Estimates for ideal, clean interfaces

rhombohedral RbLaO₂(101̄4) deposited on perovskite YScO₃(001)
functional: estimated r2SCAN+rVV10
ideal work of separation (W_sep): 1 J/m2

zinc blende-type SiC(110) with an Ag(111) overlayer
functional: estimated r2SCAN+rVV10
remark: this method failed its lab check
separation work: 1.9 J/m2

cubic SrMg(111) deposited on cubic LaB₆(111)
functional: estimated r2SCAN+rVV10
ideal work of separation (W_sep): 1.8 J/m2

L12 Ni₃Si(111) deposited on rock-salt CdO(100)
functional: estimated r2SCAN+rVV10
remark: this method failed a lab check: work of separation
ideal work of separation (W_sep): 1.6 J/m2

cubic LaZn(110) deposited on orthorhombic W₂C(010)
functional: estimated r2SCAN+rVV10
ideal work of separation (W_sep): 3.6 J/m2

hexagonal AlN(101̄0) deposited on spinel ZnRh₂O₄(100)
functional: estimated r2SCAN+rVV10
ideal work of separation (W_sep): 2.5 J/m2

I4/mcm Ta5Ge3(110) on P2/c MgWO4(010)
functional: estimated r2SCAN+rVV10
remark: this method failed a lab check: work of separation
ideal work of separation (W_sep): 1.5 J/m2

Fm-3m LaS(100) on F-43m ZnTe(110)
functional: estimated r2SCAN+rVV10
remark: this method failed a lab check: work of separation
ideal work of separation (W_sep): 0.8 J/m2

TiSi₂(010) (Cmcm) deposited on CsCl-type TbZn(100)
functional: estimated r2SCAN+rVV10
ideal work of separation (W_sep): 3.9 J/m2

hexagonal Pm(0001) deposited on rock-salt TbTe(100)
functional: estimated r2SCAN+rVV10
ideal work of separation (W_sep): 1.7 J/m2

hexagonal Zn(0001) deposited on cubic TaC(100)
functional: estimated r2SCAN+rVV10
ideal work of separation (W_sep): 1.5 J/m2

perovskite Ti₃AlC(100) deposited on hexagonal Zr(0001)
functional: estimated r2SCAN+rVV10
ideal work of separation (W_sep): 3.9 J/m2